Formula & Space group & Method & Remark & Result \\
\hline
SrRuP & P21/m & ML-r2SCAN+rVV10 & - & plasma frequency ωp 3.01 eV \\
Al0.1875Ga0.8125As0.6875P0.3125/In0.125Al0.75Ga0.125As on GaAs(001) & - & ML-HSE06+SOC & this method failed a lab check & CBO (In0.125Al0.75Ga0.125As − Al0.1875Ga0.8125As0.6875P0.3125) -0.07 eV \\